Estimates from a network trained on simulations for possibly hypothetical materials:

Formula; Space group; Case; Theory; Remark; Transition level ε(-/0) measured from the VBM [eV]
monoclinic Ca₄SiN₄; P2₁/c, #14; substitutional Al impurity at the Si site; ML-HSE06 hybrid DFT; further charges may be stable; 0.6
monoclinic Pb₂GeTe₂Se₂; P2₁/m, #11; Ge-site vacancy; ML-r2SCAN+rVV10 with HSE06 band edges; further charges may be stable; 0.2
rhombohedral Sc₆WO₁₂; R-3, #148; substitutional Mn impurity at the Sc site; ML-r2SCAN with HSE06 band edges; further charges may be stable; 3.2
orthorhombic Sc₇InTe₈S₄; Pnna, #52; S self-interstitial; ML-r2SCAN+rVV10 with HSE06 band edges; further charges may be stable; 0.8
Cu2Al2TeS3; Fmm2; Te vacancy; ML-r2SCAN with HSE06 band edges; further charges may be stable; 1.5
tetragonal CsK₂SbS₄; I-42m, #121; K-on-Sb antisite defect; ML-DD-RSH-CAM; further charges may be stable; 2.4
fresnoite (Ba₂TiSi₂O₈); -; substitutional N impurity at the O site; ML-r2SCAN with HSE06 band edges; further charges may be stable; 2.1
MgGa2Te4; I-4; Te on Ga's site; ML-HSE06 hybrid DFT; further charges may be stable; 1.2
rhombohedral CsTaF₆; R-3, #148; F self-interstitial; ML-DD-RSH-CAM; further charges may be stable; 5.6
orthorhombic ordered Ga₀.₅Al₀.₅N; Pmc2₁, #26; substitutional Co impurity at the Ga site; ML-HSE06 hybrid DFT; further charges may be stable; 1.9
triclinic C₂₂H₄₂; P-1, #2; H-site vacancy; ML-HSE06 hybrid DFT; further charges may be stable; 5.0
hexagonal ordered W₀.₅Mo₀.₅S₂; P-6m2, #187; substitutional Nb impurity at the Mo site; ML-HSE06 hybrid DFT; further charges may be stable; 0.1
tetragonal Ag₂MgGeS₄; I-4, #82; substitutional Al impurity at the Mg site; ML-r2SCAN with HSE06 band edges; further charges may be stable; 2.4
monoclinic MoO₃; P2₁/m, #11; substitutional Ho impurity at the Mo site; ML-HSE06 hybrid DFT; "further charges may be stable; 4f levels left out"; 2.1
monoclinic Ag₂SO₃; P2₁/c, #14; substitutional Gd impurity at the Ag site; ML-r2SCAN with HSE06 band edges; "further charges may be stable; 4f levels left out"; 2.8
K3AuSi4; Pmmn; Fe on K's site; ML-r2SCAN with HSE06 band edges; further charges may be stable; 1.3
La3CuSiSe7; P63; Mg on La's site; ML-r2SCAN+rVV10 with HSE06 band edges; further charges may be stable; 0.4
rhombohedral Sr₃(PO₄)₂; R-3m, #166; substitutional Nd impurity at the Sr site; ML-HSE06 hybrid DFT; "further charges may be stable; 4f levels left out"; 6.7
Cd3P2Se8; Pnma; N on Se's site; ML-DD-RSH-CAM; further charges may be stable; 0.6
Al2O3; C2/m; Mg on Al's site; ML-PBE0; further charges may be stable; 1.2
SrAgAsO4; Cmcm; N on O's site; ML-DD-RSH-CAM; further charges may be stable; 2.9
tetragonal MgAs₄; P4₁2₁2, #92; substitutional C impurity at the As site; ML-HSE06 hybrid DFT; further charges may be stable; 0.5
orthorhombic MgGe₂Te₃; Immm, #71; substitutional Cu impurity at the Mg site; ML-HSE06 hybrid DFT; further charges may be stable; 0.0
Ag2CdSnTe3S; Cm; W on Sn's site; ML-DD-RSH-CAM; further charges may be stable; 0.9